Surrogate-model predictions

| Crystal | Symmetry | System | Theory | Remark | Transition level for +2/0 relative to the VBM [eV] |
|---|---|---|---|---|---|
| HfO2 | Pca21 | Te on O's site next to Zr on Hf's site | surrogate HSE06 | shallow levels aren't counted | 1.95 |